# ML estimates for materials that may not exist

formula  space group  method  remark  result
BiGaSe3  Pm  ML-HSE06+D3  -  estimated VBM–CBM gap 1.60 eV
a-Sb-Se-Ge-Te (36 at.% Se, 9 at.% Ge and 3 at.% Te, balance Sb)  -  ML-r2SCAN+rVV10  a learned potential made the glass  Young's modulus 25.2 GPa
Cu6NiSeS8  F-43m  ML-DFT-r2SCAN  -  E_f -0.25 eV per atom
CuAu(101) on ZrO2-ended BaZrO3(001) (cubic perovskite structure)  -  ML-r2SCAN+rVV10 with HSE06 band edges  -  electron Schottky barrier 2.00 eV
amorphous potassium strontium indium oxide (K0.38Sr0.34In0.28O0.95)  -  ML-r2SCAN+rVV10  a learned potential made the glass  Young's modulus 44.6 GPa
amorphous lanthanum aluminum tantalum silicon oxide (La0.43Al0.25Ta0.19Si0.13O1.755)  -  ML-DFT-r2SCAN  a learned potential made the glass  E_form -3.38 eV per atom
amorphous P0.8B0.2O2.3 on SiGe3  -  ML-r2SCAN with hybrid band edges  a learned potential made the glass; this method failed a lab check  ΔE_c (P0.8B0.2O2.3 relative to SiGe3) 4.33 eV
monolayer WSSe (S side down) on Ti2CCl2  -  ML-r2SCAN+rVV10  -  ideal work of separation (unrelaxed) 0.29 J/m²